Output of a DFT surrogate:

Task: estimate the ML-r2SCAN result for Cu2As/AlGaSb2 (001).
Answer: interfacial energy per unit area (γ_int) 0.32 J m⁻²

Q: What does ML-r2SCAN with HSE06's shift give for Hf21Ti10.7Si1.7O66.7 glass (remark: a learned potential made the glass; this method failed a lab check)?
A: The estimated Tauc gap is 4.30 eV.